Estimated by a model fitted to DFT

orthorhombic Pd3S(111) on top of P-AuBr(001) by ML-r2SCAN+rVV10 (remark: this method failed a lab check: work of separation) -> work of separation 0.6 J/m²
tetragonal TiAl(110) on top of body-centered tetragonal In(001) by ML-r2SCAN+rVV10 -> work of separation 2 J/m²
orthorhombic BiInO3(100) on top of tetragonal AlInAs2(100) [zincblende (110)] by ML-r2SCAN+rVV10 -> work of separation 2 J/m²
orthorhombic IrGe(001) on top of tetragonal Ba2SnO4(001) by ML-r2SCAN+rVV10 (remark: this method failed a lab check: work of separation) -> work of separation 0.9 J/m²
cubic CdTe(111)B on top of hexagonal PbI2(0001) by ML-r2SCAN+rVV10 -> work of separation 0.2 J/m²
Sr(111)–C(111) (diamond type) interface by ML-r2SCAN+rVV10 (remark: this method failed its lab check) -> work of separation 1.4 J/m²
Pm-3m LaPb3(100) on P63/mmc Mo2GaC(0001) by ML-r2SCAN+rVV10 -> work of separation 2.9 J/m²
Fm-3m Ca(110) on Fm-3m Pd(111) by ML-r2SCAN+rVV10 -> work of separation 3.3 J/m²
bcc Nb(100) on top of β-Mg2Si(111) by ML-r2SCAN+rVV10 (remark: this method failed a lab check: work of separation) -> work of separation 2.3 J/m²
cubic LaPb3(111) on top of hexagonal InGaO3(0001) by ML-r2SCAN+rVV10 (remark: this method failed a lab check: work of separation) -> work of separation 1.1 J/m²
C15 MgCu2(111) on top of wurtz-stannite AgCd2GaS4(010) by ML-r2SCAN+rVV10 (remark: this method failed a lab check: work of separation) -> work of separation 1.3 J/m²
NaCl-type NdTe(100) on top of orthorhombic FeAl6(001) by ML-r2SCAN+rVV10 -> work of separation 1.3 J/m²